Q: What does ML-r2SCAN+rVV10 with HSE06 band edges give for Pnma YScO3(001) on F-43m BAs(100), fit 2?
A: The CBM of YScO3 relative to BAs is 0.8 eV.

Q: What does ML-r2SCAN+rVV10 with HSE06 band edges give for orthorhombic AgCuS (010) covered by tetragonal Ba4Sb2O (001)?
A: The CBM of Ba4Sb2O relative to AgCuS is 0.6 eV.

Task: estimate the ML-r2SCAN+rVV10 with HSE06 band edges result for rhombohedral GeSb2Te4 (0001) covered by tetragonal BaTiO3 (100).
Answer: CBM of BaTiO3 relative to GeSb2Te4 0.9 eV

Q: What does ML-r2SCAN+rVV10 with HSE06 band edges give for rhombohedral Al2O3 (0001) covered by tetragonal Ca4Bi2O (001)?
A: The CBM of Ca4Bi2O relative to Al2O3 is -2.4 eV.

Q: What does ML-r2SCAN+rVV10 with HSE06 band edges give for P4/nmm CaHCl(001) on Cmc21 Cs2S3(010), fit 2?
A: The CBM of CaHCl relative to Cs2S3 is -0.6 eV.

Q: What does ML-r2SCAN+rVV10 with HSE06 band edges give for cubic ZnTe (111)A covered by rhombohedral RbLuSe2 (0001), lattice match 3?
A: The CBM of RbLuSe2 relative to ZnTe is 2.4 eV.

Task: estimate the ML-r2SCAN+rVV10 with HSE06 band edges result for cubic Cu3TaSe4 (100) covered by tetragonal BiOBr (001).
Answer: CBM of BiOBr relative to Cu3TaSe4 -2.1 eV

Task: estimate the ML-r2SCAN+rVV10 with HSE06 band edges result for Aem2 Bi2TeO5(100) on Fm-3m SrS(100).
Answer: CBM of Bi2TeO5 relative to SrS -1.2 eV

Q: What does ML-r2SCAN+rVV10 with HSE06 band edges give for cubic Ca3SnO (110) covered by trigonal CaMg2As2 (0001)?
A: The CBM of CaMg2As2 relative to Ca3SnO is -0.1 eV.

Task: estimate the ML-r2SCAN+rVV10 with HSE06 band edges result for tetragonal Li2CN2 (100) covered by cubic CeO2 (110).
Answer: CBM of CeO2 relative to Li2CN2 -2.8 eV

Q: What does ML-r2SCAN+rVV10 with HSE06 band edges give for Fm-3m KCl(100) on I-42d AgAlTe2(101)?
A: The CBM of KCl relative to AgAlTe2 is 1.9 eV.

Task: estimate the ML-r2SCAN+rVV10 with HSE06 band edges result for R-3m CuAlO2(01-12) on P42/mnm TiO2(101).
Answer: CBM of CuAlO2 relative to TiO2 1.6 eV

Q: What does ML-r2SCAN+rVV10 with HSE06 band edges give for cubic ZnS (100) covered by tetragonal CdSnP2 (110)?
A: The CBM of CdSnP2 relative to ZnS is -1.2 eV.

Q: What does ML-r2SCAN+rVV10 with HSE06 band edges give for tetragonal WO3 (001) covered by cubic ZnTe (110)?
A: The CBM of ZnTe relative to WO3 is 2.6 eV.

Task: estimate the ML-r2SCAN+rVV10 with HSE06 band edges result for monoclinic Bi2In4S9 (100) covered by cubic BN (110).
Answer: CBM of BN relative to Bi2In4S9 3.1 eV

Q: What does ML-r2SCAN+rVV10 with HSE06 band edges give for tetragonal Sr3SiO5 (101) covered by monoclinic As2Te3 (001)?
A: The CBM of As2Te3 relative to Sr3SiO5 is -3.1 eV.

Q: What does ML-r2SCAN+rVV10 with HSE06 band edges give for SiC (110) [F-43m] covered by cubic BaZrO3 (110)?
A: The CBM of BaZrO3 relative to SiC is 0.0 eV.

Task: estimate the ML-r2SCAN+rVV10 with HSE06 band edges result for SiO2 (001) [I-42d] covered by orthorhombic CaSnO3 (001).
Answer: CBM of CaSnO3 relative to SiO2 -2.5 eV

Task: estimate the ML-r2SCAN+rVV10 with HSE06 band edges result for C2 BaTi2O5(10-1) on P-3m1 BaMg2Bi2(0001).
Answer: CBM of BaTi2O5 relative to BaMg2Bi2 -0.7 eV

Task: estimate the ML-r2SCAN+rVV10 with HSE06 band edges result for cubic Si (100) covered by hexagonal InGaO3 (10-10).
Answer: CBM of InGaO3 relative to Si -0.7 eV

Task: estimate the ML-r2SCAN+rVV10 with HSE06 band edges result for tetragonal Cu2HgSiTe4 (001) covered by tetragonal Ba2SnO4 (001).
Answer: CBM of Ba2SnO4 relative to Cu2HgSiTe4 1.7 eV

Q: What does ML-r2SCAN+rVV10 with HSE06 band edges give for trigonal SrSb2O6 (11-20) covered by SiO2 (110) [I-42d]?
A: The CBM of SiO2 relative to SrSb2O6 is 2.6 eV.

Task: estimate the ML-r2SCAN+rVV10 with HSE06 band edges result for cubic BaTe (100) covered by monoclinic Bi2Se3O10 (100), lattice match 2.
Answer: CBM of Bi2Se3O10 relative to BaTe -0.2 eV

Task: estimate the ML-r2SCAN+rVV10 with HSE06 band edges result for cubic PbSe (111) covered by cubic Li2Se (111).
Answer: CBM of Li2Se relative to PbSe 2.0 eV

Q: What does ML-r2SCAN+rVV10 with HSE06 band edges give for I-42m Cu2CdGeSe4(001) on R-3m KErS2(10-14) (remark: 4f levels left out)?
A: The CBM of Cu2CdGeSe4 relative to KErS2 is -1.5 eV.

Task: estimate the ML-r2SCAN+rVV10 with HSE06 band edges result for tetragonal SrWO4 (001) covered by cubic Ca3SnO (100).
Answer: CBM of Ca3SnO relative to SrWO4 0.4 eV

Q: What does ML-r2SCAN+rVV10 with HSE06 band edges give for trigonal Mg3Nb6O11 (11-20) covered by cubic TiPtSn (100)?
A: The CBM of TiPtSn relative to Mg3Nb6O11 is 0.1 eV.

Task: estimate the ML-r2SCAN+rVV10 with HSE06 band edges result for tetragonal SnO2 (101) covered by hexagonal LiNbO2 (0001).
Answer: CBM of LiNbO2 relative to SnO2 2.7 eV

Task: estimate the ML-r2SCAN+rVV10 with HSE06 band edges result for orthorhombic MoO3 (100) covered by orthorhombic La3TaO7 (110), lattice match 2.
Answer: CBM of La3TaO7 relative to MoO3 4.2 eV

Q: What does ML-r2SCAN+rVV10 with HSE06 band edges give for cubic La2Sn2O7 (100) covered by cubic K3OI (100)?
A: The CBM of K3OI relative to La2Sn2O7 is -0.8 eV.

Q: What does ML-r2SCAN+rVV10 with HSE06 band edges give for tetragonal InPS4 (100) covered by orthorhombic InBr (110)?
A: The CBM of InBr relative to InPS4 is 0.0 eV.

Task: estimate the ML-r2SCAN+rVV10 with HSE06 band edges result for cubic K2Se (110) covered by trigonal MgCl2 (0001).
Answer: CBM of MgCl2 relative to K2Se -0.4 eV